ML-DFT (r2SCAN) predicts that monoclinic NiCaOSe (space group P21/m) has a hole mass of 1.14 m₀. ML-r²SCAN+rVV10 predicts that Sn (110)/AlTe (0001) (R3m), fit 2 (remark: this method failed a lab check) has a work of interfacial separation of 0.28 J m⁻². ML-hybrid DFT (HSE06) predicts that SrPdPt (space group I4mm) has an estimated VBM–CBM gap of 0.00 eV. ML-r²SCAN+U gives the neutral O vacancy in triclinic LiMn2(TeO4)2·2H2O (space group P1) (O-rich conditions) a formation energy of 1.49 eV. ML-r²SCAN+rVV10 with HSE06 band edges predicts that tetragonal HfO2 (001) on NaInS2 (10-14) has a valence-band offset (HfO2 minus NaInS2) of -2.24 eV. ML-HSE06 + SOC predicts that Zn0.875Mg0.125Se0.625Te0.375/InP on InP(001) (remark: this method failed a lab check) has a valence-band offset (Zn0.875Mg0.125Se0.625Te0.375 minus InP) of -0.01 eV. ML-hybrid DFT (HSE06) predicts that hexagonal BeNaP (space group P63/mmc) has a high-frequency relative permittivity of 6.43. ML-r²SCAN+D3 gives Ge26Si10Sb19Te26Se19 glass (at.%) (remark: a learned potential made the glass) a per-atom formation energy of -0.01 eV atom⁻¹. ML-HSE06 on a learned potential's paths predicts that O migration by the vacancy mechanism in CuVO3 (space group C2/c) (charge: 2, path: the easiest) has a barrier height for migration of 0.53 eV. ML-hybrid DFT (HSE06) gives the Mn vacancy in cubic MnCd3S4 (space group P-43m) (remark: further charges may be stable) an ε(0/1-) − Ev of 0.95 eV. ML-r²SCAN+rVV10 with HSE06 band edges gives LaOF (101) on CdZnTe2 (001) [zincblende (100)] a valence-band offset (LaOF minus CdZnTe2) of -2.69 eV. ML-DFT (r2SCAN) gives Ta3V on an a-Al2O3 substrate (remark: a learned potential made the glass) an unrelaxed W_sep of 3.13 J m⁻². ML-DFT (r2SCAN) predicts that a neutral B vacancy in CoSn(BO3)2 (space group R-3) (B-rich) has a formation energy of 9.16 eV. ML-DFT (r2SCAN) gives hexagonal Sn3Be2O8 (space group P63mc) a hole mass of 4.9 m₀. ML-hybrid DFT (HSE06) predicts that Sc0.38Si0.29Al0.27Ti0.06O1.368N0.204 glass (remark: a learned potential made the glass) has an estimated E_gap (incl. tail states) of 4.14 eV. ML-DFT (r2SCAN) predicts that hexagonal OsZn (space group P-6m2) has a compression modulus of 224 GPa. ML-DFT (r2SCAN) predicts that the (10-1) surface of NdP5 (space group P21/m) (from the bulk band edges) (remark: 4f levels left out) has an IP of 4.95 eV. ML-RPBE predicts that a (100)-oriented surface of orthorhombic BiAsSe3 (space group Pnma) has a RPBE ΔE_ads(*S) of 0.83 eV. ML-DFT (r2SCAN) gives monoclinic GaInSe5 (space group Cc) a formation enthalpy of -0.46 eV atom⁻¹. ML-DFT (r2SCAN) gives Na4SiSe4 (space group P-421c) a high-frequency relative permittivity of 4.09. ML-DFT (r2SCAN) predicts that FNiPtMg (space group F-43m) has an unscreened plasma frequency of 4.49 eV. ML-r²SCAN+rVV10 with HSE06 band edges predicts that a Fe atom occupying a Ge lattice site in chalcopyrite MgGeSb2 (remark: further charges may be stable) has an ε(1+/0) − Ev of 0.01 eV. ML-DFT (r2SCAN) predicts that a (0001)-oriented surface of trigonal Ni4Fe4Ca (space group P-31m) has a surface formation energy of 1.42 J m⁻². ML-r²SCAN+U predicts that triclinic Sc3FeO6 (space group P1) has a modulus of rigidity of 84 GPa. ML-DFT (r2SCAN) gives triclinic AlScSrSiO6 (space group P-1) an estimated VBM–CBM gap of 5.27 eV. ML-HSE06 + SOC predicts that an AlP0.1875As0.8125/Al0.9375Ga0.0625As0.6875Sb0.3125 heterostructure, strained to GaAs (001) (remark: this method failed a lab check) has a valence-band offset (AlAs0.8125P0.1875 minus Al0.9375Ga0.0625As0.6875Sb0.3125) of -0.75 eV. ML-DFT (r2SCAN) gives orthorhombic Rh3RuIr15Ag6Cu5Zn2 (space group Fmmm) an unscreened plasma frequency of 4.08 eV. ML-HSE06 + SOC gives an Al0.1875In0.8125As/ZnS heterostructure, strained to InP (001) (remark: this method failed a lab check) a conduction-band offset (ZnS minus In0.8125Al0.1875As) of 0.47 eV. an ML model of the study of a defect (r²SCAN, against HSE06's band edges) gives N on O's site in Al2Si2O7 (space group C2/c) (remark: further charges may be stable) a formation energy of the defect with the Fermi level at mid-gap, under growth conditions that favour it of 1.90 eV. ML-hybrid DFT (HSE06) predicts that orthorhombic Ta5H40I3Br2N20 (space group Pna21) has an estimated VBM–CBM gap of 3.76 eV. ML-DFT (r2SCAN) predicts that a (02-21)-oriented surface of rhombohedral Mg7Si4 (space group R-3m) has a r2SCAN-calculated hydrogen adsorption energy ΔE_H of -0.42 eV. ML-DFT (r2SCAN) predicts that the (11-20) surface of Hf3Al2Bi (space group P-3m1) has an energy of adsorption of SH (r²SCAN meta-GGA) of -2.26 eV.